Estimated by a model fitted to DFT

According to surrogate HSE06, an O–Sn defect pair (O_Ga–Sn_Ga) in beta-Ga₂O₃ has a binding energy for n-type limit, EF = Ec (isolated defects minus complex) of 1.14 eV.

At the ML-HSE06 level, a vacancy–Cu defect pair (v_Ge–Cuᵢ) in diamond-cubic Ge (No. 227) (remark: shallow levels aren't counted) shows a double acceptor level (-/2-) above Ev of 0.39 eV.